Calculated results with some random noise added

{"compound": "polar orthorhombic hafnium dioxide", "space_group": "Pca2_1", "system": "carbon replacing oxygen complexed with interstitial hydrogen", "method": "approximate DFT-HSE06", "binding energy (positive if they attract) (Fermi level at the conduction band's bottom) [eV]": 0.24}